Predictions of a model fitted to DFT for real and hypothetical materials.

## FeRuF6 in P-1, at 300 K
ML-r²SCAN+U results
four-phonon share of heat-carrying phonon scattering in per cent: 11.1

## TlBS3 in P21/c, at 300 K
ML-r²SCAN+rVV10 results
four-phonon share of heat-carrying phonon scattering in per cent: 20.9

## SrLaAgTe3 in Ibca, at 300 K
ML-r²SCAN+rVV10 results
four-phonon share of heat-carrying phonon scattering in per cent: 11.0

## samarium oxyfluoride in P4/nmm, at 300 K
ML-r2SCAN meta-GGA results
four-phonon share of heat-carrying phonon scattering in per cent: 10.7

## BaGeAl2S6 in P1, at 300 K
ML-r2SCAN meta-GGA results
four-phonon share of heat-carrying phonon scattering in per cent: 13.8

## Mg2Nb2SnO8 in F222, at 300 K
ML-r2SCAN meta-GGA results
four-phonon share of heat-carrying phonon scattering in per cent: 11.3

## AgCuCdGeS4 in I-4, at 300 K
ML-r2SCAN meta-GGA results
four-phonon share of heat-carrying phonon scattering in per cent: 25.8

## In3YO6 in R-3, at 300 K
ML-r2SCAN meta-GGA results
four-phonon share of heat-carrying phonon scattering in per cent: 3.46

## In2Y2As2O9 in Pbam, at 300 K
ML-r2SCAN meta-GGA results
four-phonon share of heat-carrying phonon scattering in per cent: 15.4

## ordered SrTe0.2Se0.8 in Immm, at 300 K
ML-r²SCAN+rVV10 results
four-phonon share of heat-carrying phonon scattering in per cent: 12.7

## zinc indium selenide in Fd-3m, at 300 K
ML-r2SCAN meta-GGA results
four-phonon share of heat-carrying phonon scattering in per cent: 8.4

## VBi7S7Cl5F7 in Pnma, at 300 K
ML-r²SCAN+rVV10 results
four-phonon share of heat-carrying phonon scattering in per cent: 12.5

## AlCoF6 in R-3, at 300 K
ML-r²SCAN+U results
four-phonon share of heat-carrying phonon scattering in per cent: 6.3

## AcScO3 in R3c, at 300 K
ML-r2SCAN meta-GGA results
four-phonon share of heat-carrying phonon scattering in per cent: 12.9

## Cd2BiInSe5 in Cmc21, at 300 K
ML-r²SCAN+rVV10 results
four-phonon share of heat-carrying phonon scattering in per cent: 15.6

## CH3NdO7S in P41, at 300 K
ML-r²SCAN+rVV10 results
four-phonon share of heat-carrying phonon scattering in per cent: 23.6

## Bi3YS6 in R-3, at 300 K
ML-r²SCAN+rVV10 results
four-phonon share of heat-carrying phonon scattering in per cent: 10.2

## MgSnAsP in R3m, at 300 K
ML-r2SCAN meta-GGA results
four-phonon share of heat-carrying phonon scattering in per cent: 12.2

## Cu2BeSnTe2Se2 in Fmm2, at 300 K
ML-r²SCAN+rVV10 results
four-phonon share of heat-carrying phonon scattering in per cent: 14.6

## Sr2ScGaO5 in Imma, at 300 K
ML-r2SCAN meta-GGA results
four-phonon share of heat-carrying phonon scattering in per cent: 13.2

## BaHf2Mn2Cu3O12 in C2221, at 300 K
ML-r²SCAN+U results
four-phonon share of heat-carrying phonon scattering in per cent: 6.0

## CdGa2Te2As2Se5 in P21/c, at 300 K
ML-r²SCAN+rVV10 results
four-phonon share of heat-carrying phonon scattering in per cent: 12.6

## CaCu(CO3)F2 in P63/m, at 300 K
ML-r2SCAN meta-GGA results
four-phonon share of heat-carrying phonon scattering in per cent: 18.3

## calcium molybdate in I41/a, at 300 K
ML-r2SCAN meta-GGA results
four-phonon share of heat-carrying phonon scattering in per cent: 7.0